Surrogate-model predictions (not calculations).

Compound	Functional	Remark	Result
β-Al0.75In0.5Ga0.75O3/β-In0.25Ga1.75O3 heterojunction, pseudomorphic on β-Al0.25Ga1.75O3(010)	an ML model of a dielectric-dependent hybrid with spin–orbit coupling	this method failed a lab check	CBM of β-In0.25Ga1.75O3 relative to β-Al0.75In0.5Ga0.75O3 -0.2 eV
β-Al0.5In0.5GaO3/β-Ga2O3 heterojunction, pseudomorphic on β-Al0.5In0.25Ga1.25O3(001)	an ML model of a dielectric-dependent hybrid with spin–orbit coupling	this method failed a lab check	CBM of β-Ga2O3 relative to β-Al0.5In0.5GaO3 0.0 eV